Surrogate-model predictions

According to ML-predicted HSE06 hybrid DFT, a defect pair of a Br substitutional on O and an Ag substitutional on Hf (BrO–AgHf) in HZO (HfZrO<sub>4</sub>) in Pc, #7 (ordered mixed crystal) has a pairing energy for Ag<sub>Hf</sub>[−] + Br<sub>O</sub>[3+] ⇌ (Ag<sub>Hf</sub>–Br<sub>O</sub>)[2+] (positive = bound) of 2.03 eV.

At the ML-estimated HSE06 hybrid DFT level, a defect pair of H in an interstitial position and a Sr substitutional on Ga (H<sub>i</sub>–Sr<sub>Ga</sub>) in monoclinic gallium(III) oxide shows a pairing energy for Sr<sub>Ga</sub>[0] + H<sub>i</sub>[+] ⇌ (Sr<sub>Ga</sub>–H<sub>i</sub>)[+] (positive = bound) of 0.47 eV.

According to estimated HSE06 hybrid DFT, a defect pair of a W substitutional on Zr and a Ge substitutional on Zr (WZr–GeZr) in monoclinic zirconium dioxide in P2<sub>1</sub>/c, #14 has a pairing energy for E<sub>F</sub> at the CBM (positive = bound) of -0.25 eV.

At the surrogate HSE06 hybrid DFT level, a defect pair of K in an interstitial position and a P substitutional on O (K<sub>i</sub>–P<sub>O</sub>) in quartz (silicon dioxide) in P3<sub>2</sub>21, #154 shows a pairing energy for P<sub>O</sub>[2+] + K<sub>i</sub>[+] ⇌ (P<sub>O</sub>–K<sub>i</sub>)[3+] (positive = bound) of -0.58 eV.

At the estimated HSE06 hybrid DFT level, a defect pair of K in an interstitial position and a Mn substitutional on Hf (K<sub>i</sub>–Mn<sub>Hf</sub>) in monoclinic hafnia in P2<sub>1</sub>/c, #14 shows a pairing energy for Mn<sub>Hf</sub>[2−] + K<sub>i</sub>[+] ⇌ (Mn<sub>Hf</sub>–K<sub>i</sub>)[−] (positive = bound) of 1.14 eV.

At the surrogate HSE06 hybrid DFT level, a defect pair of Fe in an interstitial position and a P substitutional on Si (Fe<sub>i</sub>–P<sub>Si</sub>) in beta-silicon nitride shows a pairing energy for E<sub>F</sub> at midgap (positive = bound) of 0.19 eV.

According to surrogate HSE06 hybrid DFT, a defect pair of Na in an interstitial position and a Mg substitutional on Ga (Na<sub>i</sub>–Mg<sub>Ga</sub>) in zinc-blende gallium antimonide in F-43m, #216 has a pairing energy for neutral pair from neutral constituents (positive = bound) of 1.08 eV.

According to ML-HSE06 hybrid DFT, a defect pair of a Sn substitutional on Ga and a F substitutional on As (SnGa–FAs) in zinc-blende gallium(III) arsenide in F-43m, #216 has a pairing energy for F<sub>As</sub>[2+] + Sn<sub>Ga</sub>[+] ⇌ (F<sub>As</sub>–Sn<sub>Ga</sub>)[3+] (positive = bound) of -0.6 eV.